Estimates, from a fitted model

For each compound: ML-estimated cell parameter a [Å]; ML-estimated linear thermal expansion coefficient [10⁻⁶/K]; ML-estimated shear modulus [GPa]; ML-estimated energy of formation [eV/atom]; ML-estimated Vickers hardness [HV]
NiTe0.9Bi0.1 [P63/mmc]: 5.45 16 32.6 -0.26 330
Co4Sr3Ge13 [Pm-3n]: 7.7 15 44.3 -0.35 592
Ni2Ti [Fd-3m]: 6.8 11 86 -0.36 790
TaNdGe [P4/nmm]: 4.13 10 44.4 -0.65 533
GaCsSi2Te6 [R-3m]: 10.7 19 9.7 -0.48 200
Gd2.39Er0.61InN [Pm-3m]: 4.76 10 57 -1.07 541
Sn5Ti2 [P4/mbm]: 8.3 15 47.9 -0.30 320
MnRb4P2 [I41/acd]: 7.3 31 7.6 -0.49 110